Estimated by a model fitted to DFT

Compound; Symmetry; Case; Functional; Result
GaN; -; sulfur–beryllium defect pair (S_N–Be_i); ML-estimated HSE06; binding energy (positive if they attract) (S_N(+1) + Be_i(+2) → S_N–Be_i(+3)) -1.13 eV
diamond cubic Si; Fd-3m; Bi on Si's site next to interstitial Na; estimated HSE06; binding energy (positive if they attract) (Bi_Si(0) + Na_i(+1) + e⁻ → Bi_Si–Na_i(0)) 0.18 eV
3C-SiC; F-43m, No. 216; hydrogen–antimony defect pair (H_C–Sb_C); ML-HSE06; binding energy (positive if they attract) (between neutral defects) 3.05 eV
monoclinic HfO2; P21/c, No. 14; arsenic–carbon defect pair (As_Hf–C_O); surrogate HSE06; binding energy (positive if they attract) (As_Hf(+1) + C_O(+2) → As_Hf–C_O(+3)) 2.84 eV
AlN; -; hydrogen–nitrogen defect pair (H_i–N_i); ML-HSE06; binding energy (positive if they attract) (H_i(-1) + N_i(-1) → H_i–N_i(-2)) 0.43 eV
monoclinic ZrO2; -; chlorine–molybdenum defect pair (Cl_O–Mo_Zr); estimated HSE06; binding energy (positive if they attract) (Cl_O(+1) + Mo_Zr(-1) → Cl_O–Mo_Zr(0)) 0.68 eV
beta-Si3N4; -; sodium–silicon defect pair (Na_Si–Si_N); estimated HSE06; binding energy (positive if they attract) (Fermi level at the valence band's top) 7.59 eV